# Estimates from a network trained on simulations for real and hypothetical materials (not simulated directly)

formula, space group, functional, electron effective mass m* [m_e]
Suzuki phase Li6MgF8, -, ML-r²SCAN, 0.7
CeGaIrW3O9, P21, ML-r²SCAN+U, 9
ordered Sr2CaMo0.8W0.2S4O2, P-1, ML-r²SCAN, 5
Bi3GaS6, P21/m, ML-r²SCAN, 0.5
TcAs2Se7, P21, ML-r²SCAN, 1.9
KLiSBr6, P312, ML-r²SCAN+rVV10, 1.8
Ba4TiMnMo3O13, Cmmm, ML-r²SCAN+U, 1.8
Zn2NiAuO2F3, P-1, ML-r²SCAN+U, 0.7
KTaTeO6, P-31c, ML-r²SCAN, 0.8
Na7Nb2O2F18, Pnma, ML-r²SCAN+rVV10, 40
Li3AcY2Te6, C2/m, ML-r²SCAN+rVV10, 0.5
C12H7Cl4NO2S, P-1, ML-r²SCAN+rVV10, 7
NaAgCo2Br8, P-1, ML-r²SCAN+U+rVV10, 12
Tl2MnTe2, Ibam, ML-r²SCAN+rVV10, 0.6
ordered Mg0.5Zn0.5CdAsHO5, C2/c, ML-r²SCAN, 0.4
VCoSn, F-43m, ML-r²SCAN, 0.8